Estimates, from a fitted model

For each compound: ML-estimated atomic volume [Å³]; ML-estimated thermal conductivity [W/mK]; ML-estimated formation energy [eV/atom]
Rb2CdI4: 45.6 0.47 -1.32
KNaCdAs2O7 (#33): 14.55 1.8 -1.76
Lu3Te2Br3O7: 19.60 1.7 -2.46
Ba2Sb2S5: 28.0 0.9 -1.27
CaBaB5H2ClO10: 11.05 2.0 -2.64
Li7Al2B13H4S28: 18.64 2.9 -0.78
Ca2PdSi2S6O (#113): 20.9 1.4 -1.52
LaGaSi2O7: 12.08 2.6 -3.17